the β-Al₀.₇₅In₀.₅Ga₀.₇₅O₃/β-Al₁.₂₅In₀.₂₅Ga₀.₅O₃ heterojunction (substrate: β-Al₀.₇₅In₀.₅Ga₀.₇₅O₃(2̄01)) was studied in an ML model of a dielectric-dependent hybrid + SOC (remark: this method failed a lab check), where its valence band offset of β-Al₀.₇₅In₀.₅Ga₀.₇₅O₃ with respect to β-Al₁.₂₅In₀.₂₅Ga₀.₅O₃ equals 0.38 eV.

the Ba₀.₅Sr₀.₅TiO₃/CaHfO₃ heterojunction (substrate: KNbO₃(001)) was studied in an ML model of a dielectric-dependent hybrid + SOC (remark: this method failed a lab check), where its valence band offset of Ba₀.₅Sr₀.₅TiO₃ with respect to CaHfO₃ equals 0.75 eV.